Estimates, from a fitted model

For each compound: ML-estimated linear thermal expansion coefficient [10⁻⁶/K]; ML-estimated volume per atom [Å³]; ML-estimated melting point [K]
Pnma Ca₀.₄Ba₀.₆H₂: 16, 15.74, 1186
Hf₀.₂₅Zr₀.₇₅N₀.₉₃₅: 7.9, 12.00, 3381
SiB2F5: 30, 15.16, 272
DyZr₀.₁Ti₀.₉Sb: 12, 23.2, 2011
CoHf₂Ir₅Sc₂: 9, 15.99, 2215
GdNiO₄Sr: 11, 12.68, 1806
Ti(WO4)2: -8, 16.56, 1591
Ga11P18: 7.8, 19.39, 1187
N₅Nd₃Ti: 10, 14.43, 2101
Pnma CrF6: 32, 13.49, 261
Mn2.41Sn1.59: 17, 17.61, 1210
Ta₃.₁Ti₄.₉O₀.₀₂: 7.7, 17.67, 1858
Se₀.₅O₀.₅: 32, 18.76, 496
CoF₄: 24, 12.53, 373
IF: 42, 25.2, 352
F₃P: 36, 17.53, 184